Machine-learning estimates, not calculations

Within ML-predicted r²SCAN+rVV10, orthorhombic PdSi(111) covered by cubic NbC(100) is found to have an interface separation energy of 1.66 J m⁻².

Fd-3m MgIn2S4(100) on I4/mmm Sr2TiO4(001) was studied in ML-predicted r²SCAN+rVV10, where its interface separation energy equals 0.58 J m⁻².

Within ML-predicted r²SCAN+rVV10, cubic V₃Sb(111) covered by hexagonal BaAg₅(0001) is found to have an interface separation energy of 2.27 J m⁻².

Within ML-predicted r²SCAN+rVV10, cubic KBr(110) covered by tetragonal AgAuF₄(110) is found to have an interface separation energy of 0.79 J m⁻².

Within ML-predicted r²SCAN+rVV10, rhombohedral Ge₄As₂Te₇(0001) covered by hexagonal Ti₅Si₃(0001) (remark: this method failed a lab check: work of separation) is found to have an interface separation energy of 2.42 J m⁻².

Within ML-predicted r²SCAN+rVV10, trigonal SrZn₂P₂(10-11) covered by fcc Pd(100) (remark: this method failed a lab check: work of separation) is found to have an interface separation energy of 2.24 J m⁻².

rhombohedral SbI₃(0001) covered by monoclinic SrNb₂O₆(011) was studied in ML-predicted r²SCAN+rVV10, where its interface separation energy equals 0.32 J m⁻².

Within ML-predicted r²SCAN+rVV10, hexagonal Ru(10-10) covered by TiSi₂(010) [Fddd] is found to have an interface separation energy of 5.28 J m⁻².

Within ML-predicted r²SCAN+rVV10, α-CdP₂(100) covered by cubic LaN(100) is found to have an interface separation energy of 1 J m⁻².

Within ML-predicted r²SCAN+rVV10, monoclinic Bi₂Se₃O₁₀(100) covered by orthorhombic Ag₂O₃(110) is found to have an interface separation energy of 0.66 J m⁻².

rock-salt NiO(100) covered by tetragonal V₃B₂(100) was studied in ML-predicted r²SCAN+rVV10 (remark: this method failed a lab check: work of separation), where its interface separation energy equals 2.56 J m⁻².

CsCl-type ThTe(110) covered by tetragonal Nb₄O₅(100) was studied in ML-predicted r²SCAN+rVV10, where its interface separation energy equals 2.71 J m⁻².

Within ML-predicted r²SCAN+rVV10, orthorhombic VB(010) covered by TaN(10-11) [P-6m2] is found to have an interface separation energy of 4.6 J m⁻².

Within ML-predicted r²SCAN+rVV10, R-3m PdCoO2(0001) on F-43m AlSb(111)B (remark: this method failed a lab check: work of separation) is found to have an interface separation energy of 3.93 J m⁻².

Within ML-predicted r²SCAN+rVV10, SiO₂(001) [P4₁2₁2] covered by cubic GaAs(100) is found to have an interface separation energy of 1.43 J m⁻².

Pm-3m YPd3(111) on Fm-3m Na2O(111) was studied in ML-predicted r²SCAN+rVV10 (remark: this method failed a lab check: work of separation), where its interface separation energy equals 0.93 J m⁻².

Within ML-predicted r²SCAN+rVV10, Ti(0001) on top of LiGaO₂(100) (remark: this method failed a lab check: a work of adhesion's change between two substrates) is found to have a work of interfacial separation per unit area of 3.02 J m⁻².

Within ML-predicted r²SCAN+rVV10, Pnnm PtGe2(110) on Pnma TiSi(110) is found to have an interface separation energy of 2.11 J m⁻².

cubic YN(100) covered by cubic MgPd(110) was studied in ML-predicted r²SCAN+rVV10 (remark: this method failed a lab check: work of separation), where its interface separation energy equals 1.15 J m⁻².

Within ML-predicted r²SCAN+rVV10, bcc W(100) covered by pyrochlore Bi₂Ir₂O₇(100) is found to have an interface separation energy of 4.58 J m⁻².

Within ML-predicted r²SCAN+rVV10, orthorhombic ScSi(010) covered by fcc Pt(100) is found to have an interface separation energy of 4.62 J m⁻².

Within ML-predicted r²SCAN+rVV10, Cu(001) on top of Si-ended RuSi(111) (remark: this method has passed no lab check, and failed one on pairs that react) is found to have a work of interfacial separation per unit area of 3.25 J m⁻².

Within ML-predicted r²SCAN+rVV10, cubic SrO(100) covered by orthorhombic Ba₂ZnSb₂(010) is found to have an interface separation energy of 0.55 J m⁻².

hexagonal WC(11-20) covered by tetragonal Nb₅Si₃(110) was studied in ML-predicted r²SCAN+rVV10, where its interface separation energy equals 4.36 J m⁻².

Within ML-predicted r²SCAN+rVV10, cubic C(100) covered by orthorhombic NaAlF₄(010) is found to have an interface separation energy of 0.29 J m⁻².

CsCl-type NdHg(111) covered by hexagonal Ti(0001) was studied in ML-predicted r²SCAN+rVV10, where its interface separation energy equals 2.78 J m⁻².

Within ML-predicted r²SCAN+rVV10, CsCl-type NdCd(110) covered by orthorhombic Nb₂C(011) is found to have an interface separation energy of 2.46 J m⁻².

trigonal Sb₂Te(0001) covered by cubic YPd₃(111) was studied in ML-predicted r²SCAN+rVV10, where its interface separation energy equals 1.64 J m⁻².

orthorhombic SrSn(111) covered by hexagonal Ti₂InN(0001) was studied in ML-predicted r²SCAN+rVV10, where its interface separation energy equals 2.45 J m⁻².

Within ML-predicted r²SCAN+rVV10, TiAl(101) on top of ReB₂(10−10) (remark: this method has passed no lab check, and failed one on pairs that react) is found to have a work of interfacial separation per unit area of 5.27 J m⁻².

Ca(111) on top of Mo₂N(101) was studied in ML-predicted r²SCAN+rVV10 (remark: this method has passed no lab check, and failed one on pairs that react), where its work of interfacial separation per unit area equals 2.83 J m⁻².

Within ML-predicted r²SCAN+rVV10, hexagonal InN(11-20) covered by fcc Pt(100) (remark: this method failed a lab check: work of separation) is found to have an interface separation energy of 2.69 J m⁻².